ML estimates for possibly hypothetical materials (not calculations)

- CsAl4Tl3C8O24 (P21/c): ML-DFT-r2SCAN predicted band gap 4.75 eV
- Yb5Hf5In2MoPt2 (I4/mmm): ML-DFT-r2SCAN predicted band gap 0.00 eV